Estimates, from a fitted model

Columns: ML-estimated highest phonon frequency [cm⁻¹]; ML-estimated bulk modulus [gigapascals]; ML-estimated fusion temperature [kelvins]; ML-estimated energy of formation [eV/atom]; ML-estimated Debye temperature θ_D [K]
LiCoS2: 420 66 1250 -0.88 387
Y0.1W1.96S3: 440 100 1791 -0.77 281
rhombohedral ZrCuO3 [R-3]: 710 128 1963 -2.57 451
triclinic NaFeAsHO5 [P-1]: 1700 72 1015 -1.61 450
Li2EuBH7: 2000 32.0 814 -0.48 436
Rb6Ti2Pb3Se6F32: 620 21.5 669 -2.42 194
FeTa0.8Nb0.2O4: 850 206 1790 -2.49 494
monoclinic NbP2 [C2/m]: 450 179 1912 -0.77 599
Ag2Ni(MoO4)2: 890 77 1097 -1.48 261
BaH6Si4O7: 2500 26.5 717 -1.96 351
YFe3(BO3)4: 1300 177 1490 -2.47 583
Mn3Cd2S8: 410 67 1184 -0.72 280
Gd0.92Eu0.08H3O3: 3400 71 958 -2.09 385
Cs2Hf0.99Re0.01Cl6: 320 12.4 1068 -2.32 140
monoclinic KFe(SeO4)2 [C2/m]: 950 34.2 926 -1.21 314
GdSr2Fe3O8: 690 140 1841 -2.58 453
Sn0.994Zr0.006SiO4: 1000 142 1796 -2.51 578
V0.08Cr0.92SbPdO6: 830 162 1352 -1.47 468
CaIr0.46Pt0.54O3: 680 169 1718 -1.88 383
GdAl3In4O12: 760 189 1959 -2.72 509
ZnSn0.15Ge0.85P2: 400 78 1262 -0.27 416
YbNO3: 1200 68 1019 -1.84 304
CoC6: 1500 177 1701 0.30 811
BaBiAsO5: 870 51 1355 -2.02 269
tetragonal Mn4N3 [I4_1/amd]: 640 146 1609 -0.42 536
In4Sb2O9: 730 104 1437 -1.73 338
Sr4Y6Nb3AlO22: 810 139 2191 -3.52 485
HgITe2: 180 21.2 682 -0.17 122
GeKI3: 170 12.6 625 -0.85 128